Estimated by a model fitted to DFT

* HfO2 [Pca21], Br on O's site next to interstitial K: surrogate hybrid DFT (HSE06) binding energy (positive if they attract) (Br_O(+3) + K_i(+1) → Br_O–K_i(+4)) -0.27 eV
* gallium nitride (GaN), iron substituting for gallium complexed with yttrium substituting for gallium: surrogate hybrid DFT (HSE06) binding energy (positive if they attract) (between neutral defects) 0.07 eV
* IGZO (InGaZnO4) [P2/m], boron substituting for zinc complexed with the nitrogen interstitial, chemically ordered alloy: ML-hybrid DFT (HSE06) binding energy (positive if they attract) (B_Zn(+1) + N_i(+2) → B_Zn–N_i(+3)) 0.16 eV
* HZO (HfZrO4) [Pc], yttrium substituting for zirconium complexed with the fluorine interstitial, chemically ordered alloy: surrogate hybrid DFT (HSE06) binding energy (positive if they attract) (Y_Zr(-1) + F_i(0) → Y_Zr–F_i(-1)) 0.36 eV
* alpha-Al2O3 [R-3c], Hf on Al's site next to Y on Al's site: ML-estimated hybrid DFT (HSE06) binding energy (positive if they attract) (Hf_Al(+1) + Y_Al(+1) → Hf_Al–Y_Al(+2)) -0.1 eV
* bixbyite In2O3 [Ia-3], Ti on In's site next to Ti on In's site: surrogate hybrid DFT (HSE06) binding energy (positive if they attract) (Fermi level at mid-gap) -0.25 eV
* α-SnO [P4/nmm], Ag on Sn's site next to Sr on Sn's site: ML-predicted hybrid DFT (HSE06) binding energy (positive if they attract) (Ag_Sn(-1) + Sr_Sn(0) → Ag_Sn–Sr_Sn(-1)) 0.05 eV
* indium phosphide (InP), boron substituting for indium complexed with gallium substituting for phosphorus: ML-predicted hybrid DFT (HSE06) binding energy (positive if they attract) (Fermi level at the conduction band's bottom) 0.35 eV
* aluminum arsenide (AlAs), germanium substituting for aluminum complexed with molybdenum substituting for aluminum: ML-hybrid DFT (HSE06) binding energy (positive if they attract) (between neutral defects) 0.68 eV
* 4H-silicon carbide [P6_3mc], bismuth substituting for silicon complexed with magnesium substituting for silicon: surrogate hybrid DFT (HSE06) binding energy (positive if they attract) (Fermi level at the valence band's top) -0.07 eV
* germanium (Ge), nitrogen interstitial complexed with the nitrogen interstitial: estimated hybrid DFT (HSE06) binding energy (positive if they attract) (N_i(0) + N_i(0) → N_i–N_i(0)) 2.8 eV
* baddeleyite (zirconia), beryllium interstitial complexed with the sodium interstitial: ML-estimated hybrid DFT (HSE06) binding energy (positive if they attract) (Be_i(0) + Na_i(+1) → Be_i–Na_i(+1)) 0.24 eV
* zinc blende SiGe, yttrium substituting for germanium complexed with the oxygen interstitial, chemically ordered alloy: ML-estimated hybrid DFT (HSE06) binding energy (positive if they attract) (Y_Ge(0) + O_i(0) → Y_Ge–O_i(0)) 0.72 eV
* hexagonal La2O3 [P-3m1], Al on La's site next to interstitial Fe: ML-hybrid DFT (HSE06) binding energy (positive if they attract) (Al_La(-1) + Fe_i(-1) → Al_La–Fe_i(-2)) 0.7 eV
* monoclinic gallium oxide, chlorine substituting for oxygen complexed with sodium substituting for gallium: ML-predicted hybrid DFT (HSE06) binding energy (positive if they attract) (Cl_O(+1) + Na_Ga(-1) → Cl_O–Na_Ga(0)) 1.01 eV
* cubic zinc sulfide, zinc monovacancy complexed with a native sulfur interstitial: surrogate hybrid DFT (HSE06) binding energy (positive if they attract) (v_Zn(-2) + S_i(0) → v_Zn–S_i(-2)) 0.86 eV